Surrogate-model predictions for possibly hypothetical materials (not simulated directly).

Within ML-DFT-r2SCAN, S₈Th₄Y [R3̄m] is found to have a predicted band gap E_g of 0.0 eV.
amorphous Al-Ge-In-Sn-O (cation ratio Al:Ge:In:Sn = 37:26:22:15) was studied in ML-r2SCAN+rVV10 (remark: a learned potential made the glass), where its gravimetric density equals 5.0 g/cm3.
A (001)-oriented surface of KO₁₄Ta₃Zr₃ [P2₁/m] (from the bulk band edges) was studied in ML-DFT-r2SCAN, where its valence band maximum below the vacuum level equals 6.5 eV.
Within ML-DFT-r2SCAN, CdNa₇RuTi₂Y [P4̄m2] is found to have a shear modulus μ of 8 GPa.
Within ML-r2SCAN+rVV10, amorphous Hf83In11Si6 oxide (remark: a learned potential made the glass) is found to have a ΔE_f of -3.5 eV atom⁻¹.
A S-on-Cl substitution in AgBi₂ClSe₃ [P2₁/m] was studied in ML-r2SCAN+rVV10 with HSE06 band edges (remark: further charges may be stable), where its (−/0) acceptor level above the valence band equals 0.0 eV.
CaSnF₆(011̄2) covered by Ta₂GaC(0001) was studied in ML-r2SCAN+rVV10 with HSE06 band edges (remark: this method failed a lab check), where its electron barrier height equals 0.8 eV.
Within ML-r2SCAN+rVV10 with HSE06 band edges, R-3m Bi(01-12) on Pna21 ZnCl2(110) (remark: this method failed a lab check) is found to have an electron barrier height of 2.0 eV.
Within ML-HSE06 on a learned potential's paths, vacancy-mediated Sr self-diffusion in O₆Sr₂TeZn [P2₁/c] (ion charge: 2, path: the easiest) is found to have an activation energy for migration of 2.7 eV.
Within ML-DFT-r2SCAN, Al₁₂In₇Ir₂La₂Te₂ [R3m] is found to have a bulk modulus K of 74 GPa.
Ba₆GaSi₂ [P3̄m1] was studied in ML-DFT-r2SCAN, where its predicted band gap E_g equals 0.0 eV.
β-In0.25Ga1.75O3/β-Al0.75Ga1.25O3 on β-Al1.25In0.5Ga0.25O3(010) was studied in an ML model of a dielectric-dependent hybrid + SOC (remark: this method failed a lab check), where its valence band offset E_v(β-In₀.₂₅Ga₁.₇₅O₃) − E_v(β-Al₀.₇₅Ga₁.₂₅O₃) equals -0.1 eV.